Crystal, Symmetry, Case, Method, Remark, Result
Pt6Zn5Al, Immm, -, ML-DFT-r2SCAN, -, bulk elastic modulus 200 GPa
Mg3Sc3N5, P63/mmc, "neutral V_N center, N-rich", ML-DFT-r2SCAN, -, formation enthalpy 2.98 eV
Ga4TiO8, C2/m, interstitial F, "an ML model of the study of a defect (r²SCAN, against HSE06's band edges)", further charges may be stable, ΔEf of the defect at midgap under optimal growth conditions for its formation 1.94 eV
Na2CuAsS4, Pc, -, ML-r²SCAN and r²SCAN+rVV10, -, static dielectric constant κ 8.1
ZnGaSe2, I4/mcm, -, ML-DFT-HSE06, -, estimated VBM–CBM gap 0.00 eV
Al6Ga6Bi7, Pmm2, -, ML-DFT-r2SCAN, -, bare plasma frequency ωpl 4.47 eV
non-crystalline 46La2O3–54HfO2 (mol%), -, -, ML-DFT-r2SCAN, a learned potential made the glass, static dielectric constant 23.5
Ba9V6S25, C2/c, -, ML-DFT-HSE06, -, estimated VBM–CBM gap 1.85 eV
a-Co33B20Ta26Zr21, -, -, ML-DFT-r2SCAN, a learned potential made the glass, density 10.38 g/cm3
ZnGa2, I4/mcm, -, ML-DFT-r2SCAN, -, shear modulus G 14.1 GPa
"Al2O3/Cd interface, with 7 interfacial O atoms per nm²", -, -, ML-DFT-r2SCAN, a learned potential made the glass; this method failed a lab check, "effective gate work function φm,eff 5.14 eV"
Sm2MgPdO6(100) slab, P21/c, -, ML-DFT-r2SCAN, 4f levels left out, ionization potential (IP) 5.65 eV